Sr2W2O7 (C2/c)
functional: ML-r²SCAN+U and HSE06
static relative permittivity: 23.9

hexagonal molybdenum mononitride (10-10)/rhombohedral lanthanum aluminate (01-12) contact
functional: ML-r²SCAN+rVV10 with HSE06 band edges
remark: this method failed a lab check
n-type barrier height: 2.14 eV

Mg3La2Si3O12 (I41/acd)
functional: ML-DFT-HSE06
predicted VBM–CBM gap: 6.08 eV

Hf6Zr4Al2Zn3Co10 (P4mm)
functional: ML-DFT-r2SCAN
plasma frequency ωp: 2.57 eV

Al2Ra2O5 (P-1)
functional: ML-DFT-HSE06
predicted VBM–CBM gap: 4.62 eV

Rh2Sn/c-BN (001) contact
functional: ML-r²SCAN with HSE06 band edges
remark: this method failed a lab check
n-type barrier height: 3.68 eV

NiWO2 (P4/mmm)
functional: ML-DFT-r2SCAN
shear modulus: 95 GPa

SmSn17Si6O47F (P1)
functional: ML-DFT-r2SCAN
remark: 4f levels left out
predicted VBM–CBM gap: 2.46 eV

CdRb2GeTe2S2(100) (C2)
functional: ML-DFT-r2SCAN
IP: 5.04 eV

Rh2Sn/cadmium telluride (001) contact
functional: ML-r²SCAN with HSE06 band edges
remark: this method failed a lab check
n-type barrier height: 0.47 eV

a-B0.8Ba0.2O0.657N0.495
functional: ML-r²SCAN+rVV10
remark: a learned potential made the glass
mass density ρm: 3.15 g/cc

amorphous 69.3SiO2-30.7La2O3 (mol%)
functional: ML-r²SCAN+rVV10
remark: a learned potential made the glass
mass density ρm: 4.53 g/cc

Hg5Cd13Mg2Te20 (P63/mcm)
functional: ML-HSE06 with spin-orbit coupling where it matters, averaged at 300 K, over all directions
HSE06 mean hole effective mass mh*: 0.67 m_e

Ag2NaRbBr4 (I222)
functional: ML-r²SCAN+rVV10
effective mass of electrons: 0.40 m_e

Mn4Ga2Sn3Mo3O22 (P-42m)
functional: ML-DFT-r2SCAN
effective hole mass: 10.4 m_e

Cu3NaS3(11-26) (R-3)
functional: ML-DFT-r2SCAN
vacuum work function: 5.06 eV

C13H14N2 (P-1), C_H defect, optimal growth conditions for forming the defect
functional: ML-r²SCAN with HSE06 band edges
remark: further charges may be stable
defect formation energy with EF halfway between the VBM and CBM: 1.48 eV

Sn2Rb2BrCl3F2 (P-6m2)
functional: ML-DFT-r2SCAN
effective mass of electrons: 0.57 m_e

ZrCr2/zinc oxide (0001) contact
functional: ML-r²SCAN with HSE06 band edges
remark: this method failed a lab check
n-type barrier height: -0.55 eV

Ba2Ga2O5/SiGe3
functional: ML-r²SCAN with hybrid band edges
remark: a learned potential made the glass; this method failed a lab check
Ec(Ba2Ga2O5) - Ec(SiGe3): 1.49 eV

NiAuSn8 (C222)
functional: ML-DFT-r2SCAN
heat of formation: 0.03 eV per atom

CsGeSO4F (P-1)
functional: ML-DFT-r2SCAN
static relative permittivity: 7.0

a-As34Ga23Si16S27
functional: an ML model of a learned potential
ρ_mass: 3.71 g/cc

Al3In2ScO9 (P63cm), temperature: 300
functional: ML-DFT-r2SCAN
mean κ_lat at 300 K with no phonon–isotope scattering (r2SCAN phonon BTE): 12.6 W/m-K